Surrogate-model predictions

| Formula | Functional | W_sep [J/m^2] |
|---|---|---|
| TiO2 (101) [I41/amd]/Sr2B2O5 (101) [P21/c] interface | surrogate r²SCAN+rVV10 | 1.08 |
| PtGe2 (010) [Pnnm]/Co2MnGe (110) [Fm-3m] interface | surrogate r²SCAN+rVV10 | 2.82 |